Estimates for ideal, clean interfaces

Ia-3 Dy2O3(110) on P-4m2 Ga2AsP(112) [zincblende (110)] was studied in ML-predicted r²SCAN+rVV10, where its work of separation equals 1.4 J/m2.
trigonal Si₃N₄(10-10) on cubic Pr₂O₃(110) was studied in ML-predicted r²SCAN+rVV10, where its work of separation equals 2.46 J/m2.
Within ML-predicted r²SCAN+rVV10, trigonal TiSe₂(0001) on D8m V₅Si₃(101) is found to have a work of separation of 1.87 J/m2.
Within ML-predicted r²SCAN+rVV10, cubic Laves phase NdPt₂(100) on tetragonal NbPd₃(001) is found to have a work of separation of 4.07 J/m2.